Task: estimate the ML-HSE06 result for strontium substituting for aluminum in B1 aluminium nitride (remark: further charges may be stable).
Answer: charge-state transition level (0/−1) referenced to the VBM 0.98 eV

Q: What does ML-HSE06 give for nitrogen substituting for oxygen in Y2Mg2O5 (P-3m1, no. 164) (remark: further charges may be stable)?
A: The charge-state transition level (0/−1) referenced to the VBM is 2.07 eV.

Q: What does ML-r2SCAN+rVV10 with HSE06 band edges give for molybdenum substituting for cadmium in ordered CdTe0.2Se0.8 (P3m1, no. 156) (remark: further charges may be stable)?
A: The charge-state transition level (0/−1) referenced to the VBM is 1.16 eV.

Task: estimate the ML-HSE06 result for a lanthanum-on-rhodium antisite in LaRhGeO5 (Pbam, no. 55) (remark: further charges may be stable).
Answer: charge-state transition level (0/−1) referenced to the VBM 2.42 eV

Task: estimate the ML-HSE06 result for Ti on Al's site in AlVO4 (Cmcm) (remark: further charges may be stable).
Answer: charge-state transition level (0/−1) referenced to the VBM 4.64 eV

Task: estimate the ML-HSE06 result for a tungsten vacancy defect in WOsSe4 (P-3m1, no. 164) (remark: further charges may be stable).
Answer: charge-state transition level (0/−1) referenced to the VBM 0.53 eV

Task: estimate the ML-r2SCAN with HSE06 band edges result for beryllium substituting for boron in magnesium boronitride (Mg3BN3) (P4/mmm, no. 123) (remark: further charges may be stable).
Answer: charge-state transition level (0/−1) referenced to the VBM 0.12 eV

Task: estimate the ML-r2SCAN with HSE06 band edges result for a native oxygen interstitial in BaCdO2 (P3_121, no. 152) (remark: further charges may be stable).
Answer: charge-state transition level (0/−1) referenced to the VBM 1.53 eV

Q: What does ML-r2SCAN with HSE06 band edges give for C on P's site in CdZnGe2P4 (I-4) (remark: further charges may be stable)?
A: The charge-state transition level (0/−1) referenced to the VBM is 0.03 eV.

Q: What does ML-r2SCAN with HSE06 band edges give for Ta on Hf's site in Na2HfSi2O7 (P-1) (remark: further charges may be stable)?
A: The charge-state transition level (0/−1) referenced to the VBM is 5.91 eV.

Task: estimate the ML-r2SCAN with HSE06 band edges result for aluminum substituting for silicon in Y3AgSiS7 (P6_3, no. 173) (remark: further charges may be stable).
Answer: charge-state transition level (0/−1) referenced to the VBM 0.29 eV

Q: What does ML-HSE06 give for a selenium vacancy defect in zinc selenogallate (ZnGa2Se4) (I-4, no. 82) (remark: further charges may be stable)?
A: The charge-state transition level (0/−1) referenced to the VBM is 2.06 eV.

Q: What does ML-HSE06 give for molybdenum substituting for antimony in FrSbH2Cl8 (P-1, no. 2) (remark: further charges may be stable)?
A: The charge-state transition level (0/−1) referenced to the VBM is 2.69 eV.

Q: What does ML-HSE06 give for nitrogen substituting for selenium in ZnIn2TeSe3 (P1, no. 1) (remark: further charges may be stable)?
A: The charge-state transition level (0/−1) referenced to the VBM is 0.58 eV.

Task: estimate the ML-HSE06 result for a lithium vacancy defect in Li14Cd2O9 (P-3, no. 147) (remark: further charges may be stable).
Answer: charge-state transition level (0/−1) referenced to the VBM 0.69 eV

Q: What does ML-r2SCAN with HSE06 band edges give for nitrogen substituting for sulfur in Zn2RhIr3S8 (P-43m, no. 215) (remark: further charges may be stable)?
A: The charge-state transition level (0/−1) referenced to the VBM is 0.48 eV.

Task: estimate the ML-r2SCAN+rVV10 with HSE06 band edges result for nitrogen substituting for indium in In3AsSe3 (Pm, no. 6) (remark: further charges may be stable).
Answer: charge-state transition level (0/−1) referenced to the VBM 0.82 eV

Q: What does ML-DD-RSH-CAM give for a tellurium vacancy defect in Co3CdTe4 (P-43m, no. 215) (remark: further charges may be stable)?
A: The charge-state transition level (0/−1) referenced to the VBM is 1.48 eV.

Task: estimate the ML-r2SCAN with HSE06 band edges result for nitrogen substituting for selenium in fischesserite Ag3AuSe2 (remark: further charges may be stable).
Answer: charge-state transition level (0/−1) referenced to the VBM 0.22 eV

Task: estimate the ML-DD-RSH-CAM result for Sn on Sb's site in Sb2O5 (P41212) (remark: further charges may be stable).
Answer: charge-state transition level (0/−1) referenced to the VBM 2.14 eV

Q: What does ML-r2SCAN+rVV10 with HSE06 band edges give for silicon substituting for aluminum in AgMg2AlTe4 (I-42m, no. 121) (remark: further charges may be stable)?
A: The charge-state transition level (0/−1) referenced to the VBM is 1.89 eV.

Q: What does ML-HSE06 give for O vacancy in Y2SiO5 (C2/c) (remark: further charges may be stable)?
A: The charge-state transition level (0/−1) referenced to the VBM is 6.22 eV.

Task: estimate the ML-r2SCAN with HSE06 band edges result for copper substituting for beryllium in beryllium telluride (BeTe) (P6_3mc, no. 186) (remark: further charges may be stable).
Answer: charge-state transition level (0/−1) referenced to the VBM 0.37 eV

Q: What does ML-r2SCAN with HSE06 band edges give for iodine substituting for oxygen in Sb6O13 (Imm2, no. 44) (remark: further charges may be stable)?
A: The charge-state transition level (0/−1) referenced to the VBM is 2.63 eV.